Machine-learning estimates, not calculations

ML-predicted HSE06 gives the -2 state of C-site Ru with an adjacent C vacancy in SiC (4H) a migration barrier of 4.28 eV.
ML-estimated HSE06 predicts that substitutional arsenic on the germanium sublattice paired with substitutional calcium on the germanium sublattice in tetragonal GeO2 has a binding energy (positive if they attract) (As_Ge(+1) + Ca_Ge(0) → As_Ge–Ca_Ge(+1)) of 0.53 eV.
surrogate HSE06 predicts that a complex of Se at a site normally held by O and a vacancy left by a missing Hf atom at nearest-neighbour separation in monoclinic HfO2 in P21/c has a binding energy, neutral complex from neutral partners of 5.86 eV.
surrogate HSE06 predicts that the first-neighbour pair formed by one Br atom in place of a host O atom and W occupying one In site in bixbyite In2O3 has a binding energy of the +3 complex of -0.9 eV.
surrogate HSE06 predicts that O on Ga's site next to a vacancy of Ga in InGaZnO4 in P2/m (an ordered alloy) has a binding energy at E_F = mid-gap of 1.59 eV.
ML-HSE06 predicts that In on Si's site next to interstitial Cl in silicon has a binding energy (attraction positive) for In_Si(-1) + Cl_i(+1) → In_Si–Cl_i(0) of 0.73 eV.
estimated HSE06 gives a complex of a vacant O site and Be substituting for Al at nearest-neighbour separation in alpha-Al2O3 in R-3c (remark: shallow levels aren't counted) a 0/-1 level relative to the VBM of 5 eV.
estimated HSE06 gives a nearest-neighbor pair of Ga in place of one Al atom and an As_Al substitution in wurtzite AlN in P63mc a defect-pair binding energy for As_Al(0) + Ga_Al(0) → As_Al–Ga_Al(0) of 0.05 eV.
surrogate HSE06 gives Ca at a site normally held by Al paired with Ag substituting for Al at nearest-neighbour distance in zinc-blende AlAs (remark: shallow levels aren't counted) a thermodynamic charge transition level (-1/-2) from the valence band of 0.87 eV.
surrogate HSE06 gives a single Mg atom replacing Ga paired with one N atom in an interstitial position at nearest-neighbour distance in beta-Ga2O3 in C2/m an association energy for Mg_Ga(0) + N_i(+2) → Mg_Ga–N_i(+2) of 0.92 eV.
ML-estimated HSE06 predicts that Ga at a site normally held by Zn in the first coordination shell of substitutional In on the Zn site in zinc-blende ZnSe in F-43m has an association energy for Ga_Zn(-1) + In_Zn(+1) → Ga_Zn–In_Zn(0) of 0.46 eV.
ML-estimated HSE06 predicts that Mg substituting for Si paired with a Fe interstitial in α-quartz SiO2 has a binding energy with pair and constituents neutral of 5.4 eV.